# Surrogate-model predictions for real and hypothetical materials (not simulated directly)

compound	space group	case	functional	remark	result
a-TaAlON (20.5 at.% Ta, 15.4 at.% Al, 43.6 at.% O and 20.5 at.% N)	-	-	ML-r2SCAN with HSE06's shift	a learned potential made the glass; this method failed a lab check	predicted E_Tauc 3.6 eV
O7Si3Tl2	#113	-	ML-DFT (r2SCAN)	-	hole eff. mass 4 m₀
N4Si2Ti	#136	-	ML-hybrid DFT (HSE06)	-	predicted VBM–CBM gap 2.0 eV
As2Te6Ti	#12	(20-1)-oriented surface	ML-DFT (r2SCAN)	-	E_surf 0.1 J m-2
Sr3SnSe4	Cmmm	-	ML-r2SCAN+rVV10	-	enthalpy of formation -1.9 eV/atom
PdSe2O5	C2/c	N on O's site	ML-DD-RSH-CAM	further charges may be stable	acceptor level (-1/0) above Ev 2.7 eV
Sr	Fm-3m	dilute Rh solute	ML-DFT (r2SCAN)	-	E_sol relative to the pure solute element 0.1 eV
Ba3BiO4Te5Y7	#13	-	ML-hybrid DFT (HSE06)	-	predicted VBM–CBM gap 0.0 eV
C2H9AgN2O2	#19	-	ML-DFT (r2SCAN)	-	bulk modulus K 20 GPa
a-Ga–Sb–Te–S (14 at.% Ga, 13 at.% Sb, 53 at.% Te and 20 at.% S)	-	-	ML-r2SCAN+D3	a learned potential made the glass	formation energy per atom (ΔEf) -0.2 eV/atom
Mg2O3V	#164	(0001)-oriented surface, from the bulk band edges	ML-hybrid DFT (HSE06)	-	ionization potential (IP) 4.0 eV
BNbTa	#63	(151)-oriented surface	ML-DFT (r2SCAN)	-	work function 3.7 eV